Estimates from a network trained on simulations.

crystal, functional, remark, formation energy [eV/atom]
"amorphous zirconium yttrium lanthanum oxynitride (Y/(Zr+Y+La) = 0.31, La/(Zr+Y+La) = 0.22, N/(N+O) = 0.49)", ML-r2SCAN+rVV10, a learned potential made the glass, -2.68
W0.57Al0.35Ni0.08 amorphous alloy, ML-r2SCAN, a learned potential made the glass, 0.15
amorphous Ga42Ge36W22 oxide, ML-r2SCAN+rVV10, a learned potential made the glass, -1.93
amorphous B72Na28 oxide, ML-r2SCAN+rVV10, a learned potential made the glass, -2.49
a-Ge0.58As0.29S0.13, ML-r2SCAN+rVV10, a learned potential made the glass, 0.06
a-Sn0.69W0.23Zn0.08O2.15, ML-r2SCAN+rVV10, a learned potential made the glass, -1.85
a-Ti0.5Sc0.4Y0.1O1.75, ML-r2SCAN+rVV10, a learned potential made the glass, -3.58
a-Si0.62B0.24Al0.14O1.81, ML-r2SCAN+rVV10, a learned potential made the glass, -2.88
amorphous Sb63K17B15Li5 oxide, ML-r2SCAN+rVV10, a learned potential made the glass, -1.71
amorphous Si43P43B14 oxide, ML-r2SCAN+rVV10, a learned potential made the glass, -2.59
"amorphous silicon-nitrogen-hydrogen (84 at.% Si, 4 at.% N and 12 at.% H, density 2.137 g/cm³)", ML-r2SCAN+rVV10, a learned potential made the glass, 0.19
amorphous Nb51Al35Sc14 oxide, ML-r2SCAN+rVV10, a learned potential made the glass, -3.08
amorphous In45Al38Zn17 oxide, ML-r2SCAN+rVV10, a learned potential made the glass, -2.29
"amorphous aluminum calcium silicon oxynitride (Ca/(Al+Ca+Si) = 0.13, Si/(Al+Ca+Si) = 0.06, N/(N+O) = 0.5)", ML-r2SCAN+rVV10, a learned potential made the glass, -2.24
a-Nb0.54Te0.46O2.27, ML-r2SCAN+rVV10, a learned potential made the glass, -2.10
amorphous Fe85B11Nb4, ML-r2SCAN, a learned potential made the glass, 0.09
a-Se0.43Ni0.29S0.28, ML-r2SCAN+rVV10, a learned potential made the glass, -0.20
a-In0.77Mg0.15Sn0.08O1.47, ML-r2SCAN+rVV10, a learned potential made the glass, -1.91
a-Sr0.69Sn0.26Ta0.05O1.34, ML-r2SCAN+rVV10, a learned potential made the glass, -2.72
"amorphous silicon magnesium zirconium oxynitride (Mg/(Si+Mg+Zr) = 0.38, Zr/(Si+Mg+Zr) = 0.09, N/(N+O) = 0.06)", ML-r2SCAN+rVV10, a learned potential made the glass, -2.91
a-Si0.44Al0.31B0.25O1.72, ML-r2SCAN+rVV10, a learned potential made the glass, -2.90
"amorphous magnesium silicon oxynitride (Si/(Mg+Si) = 0.41, N/(N+O) = 0.41)", ML-r2SCAN+rVV10, a learned potential made the glass, -2.20
a-Si0.5Zr0.2La0.18B0.12O1.85, ML-r2SCAN+rVV10, a learned potential made the glass, -3.21
a-Zn0.6W0.27Hf0.13O1.67, ML-r2SCAN+rVV10, a learned potential made the glass, -2.16
Ti0.66Mg0.23Y0.11 amorphous alloy, ML-r2SCAN, a learned potential made the glass, 0.18
amorphous Si72Y25Ca3 oxynitride with 83% N, ML-r2SCAN+rVV10, a learned potential made the glass, -1.62
a-Si0.82Y0.14Zr0.04O1.93, ML-r2SCAN+rVV10, a learned potential made the glass, -3.10
amorphous lanthanum oxynitride (N/(N+O) = 0.33), ML-r2SCAN+rVV10, a learned potential made the glass, -2.80
amorphous Hf57Si30Sc13 oxynitride with 30% N, ML-r2SCAN+rVV10, a learned potential made the glass, -2.87
amorphous La52Mo48 oxynitride with 40% N, ML-r2SCAN+rVV10, a learned potential made the glass, -2.42
a-Ti0.64Na0.19Nb0.1La0.07O1.73, ML-r2SCAN+rVV10, a learned potential made the glass, -3.20
"amorphous silicon-carbon-nitrogen-hydrogen (54 at.% Si, 20 at.% C, 12 at.% N and 14 at.% H, density 2.058 g/cm³)", ML-r2SCAN+rVV10, a learned potential made the glass, 0.02